Estimates, from a fitted model

Columns: ML-estimated linear thermal expansion coefficient [10⁻⁶/K]; ML-estimated Hill shear modulus [GPa]; ML-estimated Debye temperature [kelvins]; ML-estimated heat conductivity [W m⁻¹ K⁻¹]
K2C3O2: 28 11 280 2.37
CuLaP2: 13 47 338 13.7
InZrCuC: 11 67 369 23.0
SrNiH4: 18 32 403 6.8
Ga6Zr: 16 46 319 24.0
SiTe3: 20 10 149 1.53
PdTiBa2O6: 10 76 429 3.24
Pt2O: 4.9 45 219 32.4
CdLa2KSb3: 16 19 179 1.07
Hf3Pb0.25Sn0.75O8: 5.0 77 427 4.26
Nb3AlO9: 5.9 76 537 2.20
Rh4Pb4.5Sn0.5: 13 44 216 13.3
In2Ti2O7: 9 90 530 2.46
hexagonal Ti3Si0.6Ge0.4C2 (P63/mmc): 9 140 742 32.4
Ti4GePt3C6: 7.9 80 411 10.7
TiGeFe2: 9 130 569 19.6
Fe2O2Se: 15 34 332 4.20
AuGaNa2: 33 14 199 36.5
Sr0.5Yb0.05Er0.015F2.5: 22 11 233 1.19
AgRe0.98W0.02O4: 22 12 173 1.16
Gd0.6P0.4: 12 39 255 3.27
Co2TeO6: 6.7 100 574 14.9
Ir0.1Pb0.9O: 16 18 171 1.39
Pt0.14Ir0.86: 6.7 170 364 97